Learned estimates of DFT results for possibly hypothetical materials:

At the ML-r²SCAN+rVV10 level, Hg and Mg on each other's sites in Mg₃Hg₉Te₄S₈ [P4̄3m] (charge: 0) shows a site-exchange energy for two neighboring atoms of -0.10 eV. According to ML-r²SCAN, Zn and Mn on each other's sites in Zr6MnZn5 [P4/mmm] (charge: 0) has a site-exchange energy for two neighboring atoms of 0.02 eV. At the ML-r²SCAN+rVV10 level, Sm and Tl on each other's sites in Tl₉SmS₆ [I4/m] (charge: 0) shows a site-exchange energy for two neighboring atoms of 0.75 eV. At the ML-r²SCAN level, Ag and Mg on each other's sites in AgSb₉Mg₂ [P4/mmm] (charge: 0) shows a site-exchange energy for two neighboring atoms of -0.03 eV. According to ML-r²SCAN+rVV10, Be and As on each other's sites in beryllium arsenide [P4/nmm] (charge: 0) has a site-exchange energy for two neighboring atoms of 3.97 eV. At the ML-r²SCAN level, Tc and La on each other's sites in La₂Tc₃O₉ [P3̄c1] (charge: 0) shows a site-exchange energy for two neighboring atoms of 4.95 eV. At the ML-r²SCAN level, Ru and Ge on each other's sites in Ru₂GeSb [Cmcm] (charge: 0) shows a site-exchange energy for two neighboring atoms of 2.38 eV. At the ML-r²SCAN+rVV10 level, Sn and S on each other's sites in Sc₄SnS₄ [C2/m] (charge: 0) shows a site-exchange energy for two neighboring atoms of 2.96 eV. At the ML-r²SCAN level, Cu and Pd on each other's sites in Y₄PdCu₃ [P4/mmm] (charge: 0) shows a site-exchange energy for two neighboring atoms of 0.03 eV. At the ML-r²SCAN level, Pd and Ag on each other's sites in Sc₂Zn₂AgPd [P3m1] (charge: 0) shows a site-exchange energy for two neighboring atoms of 0.00 eV. According to ML-r²SCAN, Ca and Rh on each other's sites in Ca₈Rh₂Ga [Cm] (charge: 0) has a site-exchange energy for two neighboring atoms of 1.98 eV. At the ML-r²SCAN level, Ca and Zr on each other's sites in CaZrSi₂O₇ [C2] (charge: 0) shows a site-exchange energy for two neighboring atoms of 1.71 eV. According to ML-r²SCAN, La and C on each other's sites in La₂CoGaC [P4/mmm] (charge: 0) has a site-exchange energy for two neighboring atoms of 5.37 eV. At the ML-r²SCAN level, Se and Hf on each other's sites in Ca₄Hf₄P₄Se₅ [C2/m] (charge: 0) shows a site-exchange energy for two neighboring atoms of 6.75 eV. According to ML-r²SCAN, V and Ni on each other's sites in V3CuNi3SbO14 [C2/c] (charge: 0) has a site-exchange energy for two neighboring atoms of 2.44 eV. According to ML-r²SCAN, Fe and Mo on each other's sites in HfMoFe [Imma] (charge: 0) has a site-exchange energy for two neighboring atoms of 0.24 eV.